non-crystalline Te40Ge29Se19S12 by ML-r2SCAN (remark: a learned potential made the glass) => static relative permittivity 16